Task: estimate the ML-r²SCAN with HSE06 band edges result for a barium antisite on the magnesium site (BaMg) in BaMg5As4 in P-3m1, trigonal (growth conditions giving the lowest defect formation energy) (remark: further charges may be stable).
Answer: defect formation energy ΔHD,q (q = 0, EF = EV) 1.36 eV

Q: What does ML-r²SCAN with HSE06 band edges give for carbon on the oxygen site (CO) in Na2UO4 (sodium monouranate) in I4/mmm, tetragonal (growth conditions giving the lowest defect formation energy) (remark: further charges may be stable)?
A: The defect formation energy ΔHD,q (q = 0, EF = EV) is 5.63 eV.

Q: What does ML-r²SCAN with HSE06 band edges give for lithium on the strontium site (LiSr) in SrZnAsF in P4/nmm, tetragonal (growth conditions giving the lowest defect formation energy) (remark: further charges may be stable)?
A: The defect formation energy ΔHD,q (q = 0, EF = EV) is 1.06 eV.

Q: What does ML-r²SCAN with HSE06 band edges give for lithium on the cadmium site (LiCd) in Ba2CdWO6 in I4/m, tetragonal (growth conditions giving the lowest defect formation energy) (remark: further charges may be stable)?
A: The defect formation energy ΔHD,q (q = 0, EF = EV) is 1.19 eV.